{"compound": "a-La₀.₉Sm₀.₁O₀.₉₁N₀.₃₉/GaP", "method": "ML-r²SCAN with hybrid band edges", "remark": "a learned potential made the glass; this method failed a lab check; 4f levels left out", "electron barrier [eV]": 0.32}
{"compound": "Sr₅Ru₄O₁₅", "space_group": "P3̄c1", "method": "ML-r2SCAN", "bulk modulus [GPa]": 129}
{"compound": "LaYTe₃", "space_group": "Cmcm", "system": "Zr-on-La substitution (Zr(La))", "method": "ML-DD-RSH-CAM", "remark": "further charges may be stable", "transition level above valence band (+1/0) [eV]": 0.53}
{"compound": "Nd2Se2S", "space_group": "R3m", "system": "Se on Nd's site, in the growth that favours it most", "method": "ML-r²SCAN+rVV10 with HSE06 band edges", "remark": "further charges may be stable", "formation energy with Fermi level in mid gap [eV]": 1.94}